Machine-learning estimates

ML-r2SCANh run on AlWN3 (Pna21) finished: static dielectric constant = 24.2
an ML model of the study of a defect (r2SCAN, against HSE06's band edges) run on Mg₂ZnS₃ (Cc, no. 9), Se_S (remark: further charges may be stable) finished: defect's formation energy in mid-gap, under the growth that favours it = 0.20 eV
ML-r2SCAN with HSE06 band edges run on CaPb2O3 (Pnma), interstitial Pb, in the growth that favours it most (remark: further charges may be stable) finished: formation energy with Fermi level in mid gap = 2.76 eV
ML-r2SCAN+rVV10 run on Hf₉SiP₂Ru₄Rh₈ (Pm, no. 6) finished: formation energy = -0.98 eV/atom
ML-r2SCAN+rVV10 with HSE06 band edges run on orthorhombic ZnO₂H₂ (001)/cubic Cs₂PtCl₆ (100), lattice match 2 finished: valence offset (film less substrate) = -0.52 eV
ML-r2SCAN+rVV10 run on film of hexagonal MoP (101̄0) on tetragonal WSi₂ (001) (remark: this method failed a lab check) finished: work of separation = 2.69 J/m²
ML-DFT-r2SCAN run on ScIr₂ contact on CdZnTe₂ (110) finished: interface energy = 0.51 J/m²
ML-DFT-r2SCAN run on BaIn₂Mg₃ (P4/mmm, no. 123) finished: bulk modulus = 34.2 GPa
ML-r2SCAN with HSE06 band edges run on Hf₃N₄ (I4̄3d, no. 220), Tb_Hf (remark: further charges may be stable; 4f levels left out) finished: transition level above valence band (0/-1) = 0.00 eV
ML-r2SCAN with HSE06's shift run on a-Si₄₇As₁₁Se₄₂ (remark: a learned potential made the glass; this method failed a lab check) finished: estimated Tauc gap = 1.88 eV
ML-DFT-HSE06 run on ZrSi₅O₁₂ (P6̄2m, no. 189) finished: estimated band gap = 6.49 eV
ML-DFT-r2SCAN run on YPdSn₂ (Cmcm, no. 63), (100) face finished: work function = 4.15 eV
ML-DFT-HSE06 run on Ba₃CrO₆ (Cmc2₁, no. 36) finished: estimated band gap = 1.77 eV
ML-DFT-r2SCAN run on ScAu contact on diamond (001) finished: interface energy = 2.88 J/m²
ML-r2SCAN+U+rVV10 run on NiV2Cl6 (C2/m) finished: electron effective mass = 8.7 m_e
ML-r2SCAN+rVV10 run on P42/mnm MgF2(100) on Fm-3m GeTe(110), fit 2 (remark: this method failed a lab check) finished: work of separation = 0.21 J/m²
ML-r2SCAN+rVV10 with HSE06 band edges run on Fm-3m RbF(100) on Fddd BaAu2P4(001) finished: valence offset (film less substrate) = -3.67 eV
ML-HSE06 + SOC run on junction between Ga₀.₀₆₂₅Al₀.₉₃₇₅As and Ga₀.₇₅In₀.₂₅P, (001) orientation, at the in-plane lattice constant of GaAs (remark: this method failed a lab check) finished: electron barrier from the first layer into the second = 0.10 eV
ML-DFT-r2SCAN run on amorphous 76BaO–24SiO₂ (mol%) (remark: a learned potential made the glass) finished: static dielectric constant = 15.3
ML-DFT-r2SCAN run on Ta₃W (Immm, no. 71), (100) face finished: work function = 4.20 eV
ML-r2SCAN with hybrid band edges run on a-Ti₀.₆Zr₀.₄O₂ in contact with Si (remark: a learned potential made the glass; this method failed a lab check) finished: electron barrier = 0.32 eV
ML-DFT-r2SCAN run on YPtCu (Cmcm, no. 63) finished: formation energy = -0.85 eV/atom
ML-r2SCAN+rVV10 run on Ra3Sb2O (Pbam), at 300 K finished: isotopically pure lattice thermal conductivity = 1.02 W/(m K)
ML-DFT-HSE06 run on Ge₂ON₂ (I4/mmm, no. 139), V_N (remark: further charges may be stable) finished: transition level above valence band (+1/0) = 2.57 eV